Machine-learning estimates for real and hypothetical materials (not first-principles results)

We ran ML-r2SCAN+rVV10 on Sr3AsI3 (space group R32) and found that its B0 is 23 GPa.

When Mg3Pd2Mn3O8 (space group C222) is calculated with ML-r2SCAN+U, the B0 is 158 GPa.

When Ag vacancy hopping in orthorhombic AgSrSI (space group Pmma, #51) (ion charge: 1, path: the easiest) is calculated with ML-r2SCAN+rVV10 on a learned potential's paths, the migration barrier is 0.3 eV.

We ran ML-DFT-r2SCAN on the (112) surface plane of orthorhombic Hf2Ba (space group Pnma, #62) and found that its E_surf is 0.6 J/m².